* monoclinic As6 Br2 H3 O1 Tl1 [P2<sub>1</sub>/c, No. 14]: ML-r2SCAN+rVV10 shear wave velocity 1.23 km/s
* triclinic F6 Mn1 Sn1 Tl1 [P1, No. 1]: ML-r2SCAN+U+rVV10 shear wave velocity 1.48 km/s